ML estimates for possibly hypothetical materials.

| crystal | symmetry | method | volume [Å³ per atom] |
|---|---|---|---|
| TaNS | R-3m | ML-DFT-HSE06 | 16.6 |